formula, symmetry, case, theory, remark, result
P4/mmm K2PtCl4(001) on Imm2 SrSi6N8(100), -, -, ML-r²SCAN+rVV10, this method failed a lab check, work per unit area to separate the interface into two free surfaces 0.24 J/m²
Ru3Pb on amorphous HfO2, -, -, ML-r²SCAN, a learned potential made the glass; this method failed a lab check, "Φm,eff 4.30 eV"
Fr2Se2O7, C2/c, (100) surface, ML-r²SCAN, -, IP 6.89 eV
"junction between In0.3125Al0.6875N and Al0.4375Ga0.5625N, (0001) orientation, at the in-plane lattice constant of InN", -, -, ML-HSE06+SOC, this method failed a lab check, CBM of Al0.4375Ga0.5625N relative to In0.3125Al0.6875N 0.28 eV
orthorhombic Li6AcLa2Y3Se12 (011) surface, "Fmmm, no. 69", -, ML-r²SCAN, -, IP 5.34 eV
HfTe2 contact to 1L-SnSe, -, -, ML-r²SCAN+rVV10, -, unrelaxed W_sep 0.33 J/m²
trigonal CaInVF6, "P312, no. 149", -, ML-HSE06, -, predicted band gap 3.06 eV
orthorhombic La2PtCu3 (001) surface, "Pmmn, no. 59", -, ML-r²SCAN, -, electron work function 2.92 eV